{"formula": "BaMg7O12", "sg": "Im-3", "case": "Mg–Ba antisite pair, charge: 0", "xc": "ML-r²SCAN+U", "energy required to interchange two atoms on nearby lattice sites [eV]": 2.9}
{"formula": "ZrSi", "sg": "Pnma", "case": "Si and Zr on each other's sites, charge: 0", "xc": "ML-r²SCAN", "energy required to interchange two atoms on nearby lattice sites [eV]": 5.9}